At the ML-DFT (r2SCAN) level, MgAl$_{2}$Pd$_{3}$ (P4/mmm) shows an imaginary part of the dielectric constant due to interband transitions at 3 eV of 6.11. At the ML-DFT (r2SCAN) level, NiO6TeTi (P-31c, No. 163) shows a magnon bandwidth of 8.4 meV. According to ML-DFT (r2SCAN), NbBa$_{3}$LiO$_{6}$ (R$\bar{3}$c) has a valence band DOS mass of 9.5 mₑ. According to ML-DFT (r2SCAN), CoIn$_{3}$Cr$_{8}$Rb$_{4}$O$_{32}$ (P2$_{1}$) has a predicted minimum vertical band gap in the presence of SOC of 1.62 eV. At the ML-DFT (r2SCAN) level, BiIn$_{3}$S$_{2}$ (Immm) shows a ρ of 6.76 g cm⁻³. At the ML-r²SCAN and r²SCAN+rVV10 level, Mg$_{2}$CaS$_{3}$ (P$\bar{3}$m1) shows an α$_{e}$ of 15.7 Å³ per formula unit. At the ML-DFT (r2SCAN) level, Al$_{5}$Cu$_{7}$Hf (Imm2) shows an imaginary part of the dielectric constant due to interband transitions at 3 eV of 15.7. At the ML-DFT (r2SCAN) level, AlCuMn$_{2}$ (Imm2) shows a Fermi velocity v$_{F}$ (rms) of 3.44 ×10⁵ m/s. According to ML-DFT (r2SCAN), Be$_{5}$Y$_{4}$Mg (P4/mmm) has a L* (CIELAB colour) of 77.9. According to ML-DFT (r2SCAN), Au$_{3}$Ni$_{3}$Ba (P6$_{3}$/m) has a cohesive energy of 3.95 eV/atom. At the ML-DFT (r2SCAN) level, MgCeH$_{5}$ (Imm2) shows an ε′(633 nm) of 6.4. According to ML-DFT (r2SCAN), W$_{2}$Sb (P4/nmm) has a lowest plasmon energy ħω_pl of 20.2 eV.